Crystal & Symmetry & System & Method & Remark & Result \\
\hline
Si$_{1-x}$Ge$_{x}$ (x = 0.53125)–Si$_{1-x}$Ge$_{x}$ (x = 0.4375) heterointerface grown on Si$_{0.75}$Ge$_{0.25}$(001) & - & - & ML-HSE06 with spin–orbit coupling & this method failed a lab check & hole barrier from Si$_{0.46875}$Ge$_{0.53125}$ into Si$_{0.5625}$Ge$_{0.4375}$ 0.10 eV \\
BaHfWO$_{6}$ & P$\bar{1}$ & - & ML-r²SCAN & - & r2SCAN electronic dielectric constant 3.81 \\
Sc$_{2}$AlGaN$_{4}$ & R3m & V$_{Ga}^{0}$, Ga-rich & ML-r²SCAN & - & defect formation enthalpy ΔH$_{f}$ 5.77 eV \\
PbZr0.25Ti0.75O3/AgTaO3 on PbZr0.25Ti0.75O3(001) & - & - & an ML model of a dielectric-dependent hybrid with spin–orbit coupling & this method failed a lab check & electron barrier from PbZr$_{0.25}$Ti$_{0.75}$O$_{3}$ into AgTaO$_{3}$ 0.40 eV \\